Every entry in this file is a machine-learned estimate of what the listed functional would return, not a calculated or measured result. Some random noise has been added.

Question: For the 1NN complex of Pt at a site normally held by Mo with the Mo monovacancy in single-layer MoSe2, what is the binding energy (separated minus paired, all defects neutral) in surrogate HSE06? Answer: 1.07 eV.
Here the binding energy of the complex for neutral defects (> 0 is attractive) for interstitial Fe next to interstitial Nb in zinc-blende InP (F-43m) is given by surrogate HSE06 as 1.92 eV.
For Sn on Si's site next to interstitial Co in ZrSiO4 (I41/amd), surrogate HSE06 gives the pair binding energy for neutral pair from neutral constituents (energy released on pairing) as 1.5 eV.
The surrogate HSE06 prediction for the complex binding energy for neutral pair from neutral constituents (energy cost of separating the pair) of a Mg substitutional on Ge complexed with the Li interstitial ($\mathrm{Mg_{Ge}}$–$\mathrm{Li_{i}}$) in rutile GeO$_2$ (P4$_2$/mnm) is about 3.8 eV.
